Task: estimate the ML-DFT (r2SCAN) result for Sr$_2$SiO$_2$S$_2$ (P2$_1$/m).
Answer: mean sound speed 3.21 km/s

Task: estimate the ML-r2SCAN and r2SCAN+rVV10 result for HgRb$_6$Se$_4$ (P6$_3$mc).
Answer: highest polar LO phonon frequency 159 cm-1

Q: What does ML-r2SCAN with HSE06 band edges give for NiAs$_2$/H-terminated diamond (111) (remark: this method failed a lab check)?
A: The E$_F$ − E$_v$ at the interface is 0.43 eV.

Q: What does ML-DFT (r2SCAN) give for ordered Zr$_{1.5}$Ti$_{1.5}$Si (Pmm2)?
A: The Young's modulus of elasticity is 163 GPa.

Task: estimate the ML-DFT (r2SCAN) result for ScCaSi2 (Cmcm).
Answer: small-sphere absorption in water over the 700–1350 nm range 6.54 μm²/μm³

Q: What does ML-DFT (r2SCAN) give for Ba$_2$GeO$_2$S$_2$ (P2$_1$/m) (T/K = 300)?
A: The phonon frequency below which 50% of the heat is carried is 38.2 cm-1.

Q: What does ML-DFT (r2SCAN) give for BaDy$_2$PdO$_5$ (P4/mbm)?
A: The total integrated IR intensity is 7182 km/mol.

Q: What does ML-DFT (r2SCAN) give for Pt$_{12}$Pd$_3$Ru (P4/mmm)?
A: The shear-wave speed c$_s$ is 1.96 km/s.

Task: estimate the ML-r2SCAN+rVV10 result for Sc$_4$YSe$_5$ (I4/m).
Answer: Re(ε) at 633 nm -3.8

Q: What does ML-hybrid DFT (HSE06) give for O$_\text{i}$ in GaYO$_3$ (Pnma) (remark: further charges may be stable)?
A: The (1+/0) thermodynamic transition level below the conduction band edge is 4.82 eV.

Task: estimate the ML-DFT (r2SCAN) result for Pd6Ag5Se (Immm).
Answer: imaginary part of the interband dielectric function at 1.25 eV 32.1

Task: estimate the ML-r2SCAN+rVV10 result for eulytine-type Bi$_4$Ge$_3$O$_{12}$ (110)/cubic HgF$_2$ (110).
Answer: shortest nearest-neighbor distance across the interface 2.02 Å

Q: What does ML-r2SCAN+rVV10 with HSE06 band edges give for cubic RuAl (110)/tetragonal Ba$_2$SnO$_4$ (001) (remark: this method failed a lab check)?
A: The E$_F$ − E$_v$ at the interface is 3.36 eV.

Task: estimate the ML-DFT (r2SCAN) result for calcium hydride iodide (CaHI) (P4/nmm).
Answer: total integrated IR intensity 3078 km/mol

Q: What does ML-hybrid DFT (HSE06) give for C$_{17}$H$_{14}$N$_4$OS (P$\bar{1}$)?
A: The optical birefringence is 0.381.

Q: What does ML-DFT (r2SCAN) give for W$_2$V$_3$ (P4/mbm)?
A: The isochoric specific heat capacity (298 K) is 0.221 kJ/(kg K).